Machine-learning estimates, not calculations

ML-estimated HSE06 predicts that a H_i interstitial beside zirconium on the hafnium site in monoclinic HfO2 has a binding energy (positive if they attract) (Fermi level at mid-gap) of 0.01 eV. ML-HSE06 gives carbon substituting for oxygen paired with a Cu_Zn substitution in wurtzite ZnO (remark: shallow levels aren't counted) a thermodynamic 0/-1 level above the valence band of 1.94 eV. ML-HSE06 predicts that an interstitial Li atom with interstitial C as its nearest neighbour in 4H-SiC has a binding energy (positive if they attract) (C_i(+1) + Li_i(+1) → C_i–Li_i(+2)) of 0.21 eV. ML-HSE06 gives the H interstitial with Br substituting for O as its nearest neighbour in α-Al2O3 a pair binding energy (Br_O(-1) + H_i(-1) → Br_O–H_i(-2)) of 0.09 eV. surrogate HSE06 gives the Fe_Hf-N_i complex in Hf0.5Zr0.5O2 in hafnia's polar orthorhombic form, with Hf and Zr in alternate (001) planes (remark: shallow levels aren't counted) a thermodynamic +4/+3 level above the valence band of 0.74 eV. estimated r2SCAN gives Sn_i carrying total charge +2 in monoclinic ZrO2 a migration barrier of 2.39 eV. ML-HSE06 gives the Hf_Ge–V_Ge complex in charge state +1 in germanium a kinetic barrier to long-range diffusion of 1.86 eV. ML-predicted HSE06 gives a Li interstitial beside Ru on the Si site in diamond cubic Si in Fd-3m (remark: shallow levels aren't counted) an energy of the +2/+1 transition above the valence band top of 0.32 eV. ML-estimated HSE06 predicts that a complex of substitutional Sc on the Al sublattice and substitutional Sn on the Al sublattice in wurtzite AlN in P63mc has a binding energy when E_F lies at mid-gap of -0.02 eV. ML-HSE06 predicts that the nearest-neighbour pair of an interstitial Li atom and a single Ti interstitial in rutile TiO2 in P42/mnm (remark: shallow levels aren't counted) has a thermodynamic charge transition level (+4/+3) from the valence band of 2.83 eV. ML-HSE06 predicts that the +1 state of Fe_int in Ga2O3 in C2/m (β-phase) has a migration barrier of 0.16 eV. estimated HSE06 predicts that the F_O-O_i complex in bixbyite In2O3 (remark: shallow levels aren't counted) has a (+2/+1) level measured from the valence band maximum of 0.48 eV. ML-predicted r2SCAN gives Br(O) diffusing via V(O) with charge +1 in HfSiO4 in I41/amd (zircon-type) an activation energy for migration of 4.08 eV. estimated HSE06 predicts that the nearest-neighbour configuration of interstitial Cl and an interstitial Li atom in wurtzite GaN in P63mc has a pair binding energy at total charge 0 of 0.92 eV. ML-estimated r2SCAN predicts that Sr_Ge–V_Ge pair in charge state -6 in GeO2 in P42/mnm (rutile) has an activation energy for migration of 2.57 eV. estimated HSE06 gives Ga on the Si sublattice immediately neighbouring Be substituting for Si in beta-Si3N4 (remark: shallow levels aren't counted) a position of the 0/-1 level above the VBM of 0.66 eV.